Estimated by a model fitted to DFT

TiIr3(100) [Pm-3m] with a discandium carbide (01-11) [P-3m1] overlayer; ML-r²SCAN+rVV10; work of separation per unit area: 4.2 J m-2
tungsten monoboride (112) [I41/amd] with a titanium nitride (100) [Fm-3m] overlayer; ML-r²SCAN+rVV10; work of separation per unit area: 2.9 J m-2
strontium pyrotantalate (010) [Cmcm] with a tantalum hemicarbide (01-11) [P-3m1] overlayer; ML-r²SCAN+rVV10 (remark: this method failed a lab check: work of separation); work of separation per unit area: 1.3 J m-2
iron diarsenide (010) [Pnnm] with an ytterbium(110) [Fm-3m] overlayer; ML-r²SCAN+rVV10 (remark: this method failed a lab check: work of separation); work of separation per unit area: 2.4 J m-2
copper aluminum ditelluride (110) [I-42d] with a NbRuSb(110) [F-43m] overlayer; ML-r²SCAN+rVV10; work of separation per unit area: 1.9 J m-2
magnesium germanide (110) [Fm-3m] with a thorium mononitride (111) [Fm-3m] overlayer; ML-r²SCAN+rVV10 (remark: this method failed a lab check: work of separation); work of separation per unit area: 1.9 J m-2
I4/m Ti5Se4(100) on P-4m2 AlInAs2(100) [zincblende (110)]; ML-r²SCAN+rVV10 (remark: this method failed a lab check: work of separation); work of separation per unit area: 0.5 J m-2
arsenic triselenide (010) [P21/c] with a Sr2Nb5O9(001) [P4/mmm] overlayer; ML-r²SCAN+rVV10 (remark: this method failed a lab check: work of separation); work of separation per unit area: 0.9 J m-2